{"compound": "Ca2Ga4InZn3", "space_group": "P-4m2, no. 115", "method": "ML-r2SCAN meta-GGA", "interband imaginary permittivity ε″ at 0.5 eV": 39}
{"compound": "ZnLa2Al5", "space_group": "P63/mmc", "method": "ML-r2SCAN meta-GGA", "interband imaginary permittivity ε″ at 0.5 eV": 58}
{"compound": "Ni2YZn2", "space_group": "I4/mmm, no. 139", "method": "ML-r2SCAN meta-GGA", "interband imaginary permittivity ε″ at 0.5 eV": 73}
{"compound": "Al4Ru3Zn", "space_group": "Pmmm, no. 47", "method": "ML-r2SCAN meta-GGA", "interband imaginary permittivity ε″ at 0.5 eV": 28}